Machine-learning estimates, not calculations

[ML-predicted HSE06] β-gallia (space group C2/m, monoclinic), copper-arsenic pair (Cu(i)–As(Ga)): binding energy (positive if they attract) (As_Ga(0) + Cu_i(+1) → As_Ga–Cu_i(+1)) = 0.44 eV
[ML-predicted HSE06] 4H-carborundum, lithium-hydrogen pair (Li(i)–H(i)): binding energy (positive if they attract) (H_i(+1) + Li_i(+1) → H_i–Li_i(+2)) = 0.1 eV
[surrogate HSE06] cassiterite (stannic oxide), lithium-aluminum pair (Li(Sn)–Al(Sn)): binding energy (positive if they attract) (Al_Sn(-1) + Li_Sn(0) → Al_Sn–Li_Sn(-1)) = 0.86 eV
[surrogate HSE06] bixbyite indium sesquioxide (space group Ia-3, cubic), hydrogen-iron pair (H(i)–Fe(i)): binding energy (positive if they attract) (Fermi level at the conduction band's bottom) = 0.28 eV